Q: What does ML-r2SCAN+U+rVV10 give for RbCrCl3 (C2/c)?
A: The vibrational contribution to the free energy at 200 K is -5.4 meV per atom.

Task: estimate the ML-r2SCAN+rVV10 result for BaCaBi4Se8 (R-3m).
Answer: vibrational contribution to the free energy at 200 K -18.2 meV per atom

Q: What does ML-r2SCAN give for monoclinic K1 O8 Rb1 Re2 (C2/m)?
A: The vibrational contribution to the free energy at 200 K is 41.2 meV per atom.

Q: What does ML-r2SCAN give for cubic Ba6 Mg3 O18 Se1 Te2 (Fm-3m)?
A: The vibrational contribution to the free energy at 200 K is 47.8 meV per atom.

Task: estimate the ML-r2SCAN+rVV10 result for tetragonal Au1 Cr5 Se8 (P-42m).
Answer: vibrational contribution to the free energy at 200 K 5.8 meV per atom

Task: estimate the ML-r2SCAN+rVV10 result for tetragonal Ga1 Hg1 In1 Te4 (I-4).
Answer: vibrational contribution to the free energy at 200 K -21.6 meV per atom

Q: What does ML-r2SCAN give for KErS2 (R-3m)?
A: The vibrational contribution to the free energy at 200 K is 9.4 meV per atom.

Task: estimate the ML-r2SCAN result for tetragonal Ag1 Bi1 O4 (I4/mmm).
Answer: vibrational contribution to the free energy at 200 K 40.3 meV per atom